Machine-learning estimates, not calculations

## hexagonal ThIr5 (10-10) on a cubic NbC (100) substrate
ML-predicted r²SCAN+rVV10 results
work of separation (WoS): 3.08 J m⁻²

## orthorhombic BiTi8O7 (010) on an orthorhombic RuAl2 (111) substrate
ML-predicted r²SCAN+rVV10 results
remark: this method failed a lab check: work of separation
work of separation (WoS): 1.55 J m⁻²

## cubic NaF (100) on a rhombohedral LaCuO2 (11-20) substrate
ML-predicted r²SCAN+rVV10 results
work of separation (WoS): 0.49 J m⁻²

## orthorhombic Ag2SO4 (011) on a trigonal Ge3N4 (10-10) substrate
ML-predicted r²SCAN+rVV10 results
work of separation (WoS): 1.75 J m⁻²

## cubic Mo3Si (111) on a hexagonal Na3As (0001) substrate
ML-predicted r²SCAN+rVV10 results
remark: this method failed a lab check: work of separation
work of separation (WoS): 1.48 J m⁻²

## rhombohedral PdCoO2 (0001) on a cubic LaSb (100) substrate
ML-predicted r²SCAN+rVV10 results
work of separation (WoS): 3.19 J m⁻²

## orthorhombic BiNbO4 (010) on a cubic CaF2 (111) substrate
ML-predicted r²SCAN+rVV10 results
work of separation (WoS): 0.2 J m⁻²

## hexagonal Y5Ge3 (10-10) on a cubic RbH (100) substrate
ML-predicted r²SCAN+rVV10 results
remark: this method failed a lab check: work of separation
work of separation (WoS): 0.86 J m⁻²

## hexagonal WC (10-10) on a trigonal PtTe2 (0001) substrate
ML-predicted r²SCAN+rVV10 results
work of separation (WoS): 1.04 J m⁻²

## Fm-3m Au(110) on Pm-3m ScPd3(111)
ML-predicted r²SCAN+rVV10 results
work of separation (WoS): 2.83 J m⁻²

## cubic RbAu (110) on an orthorhombic MoO3 (100) substrate
ML-predicted r²SCAN+rVV10 results
work of separation (WoS): 0.91 J m⁻²

## Pm-3m RuAl(100) on Fm-3m Ag(111)
ML-predicted r²SCAN+rVV10 results
work of separation (WoS): 2.99 J m⁻²

## Fm-3m NaF(100) on P42/mnm SnO2(110)
ML-predicted r²SCAN+rVV10 results
work of separation (WoS): 1 J m⁻²

## trigonal SrMg2As2 (0001) on a cubic CeO2 (111) substrate
ML-predicted r²SCAN+rVV10 results
work of separation (WoS): 1.03 J m⁻²

## cubic ZnSe2 (100) on a tetragonal HgCdTe2 (100) [zincblende (110)] substrate
ML-predicted r²SCAN+rVV10 results
work of separation (WoS): 0.41 J m⁻²

## hexagonal BN (0001) on a rhombohedral RbLuO2 (0001) substrate
ML-predicted r²SCAN+rVV10 results
work of separation (WoS): 0.24 J m⁻²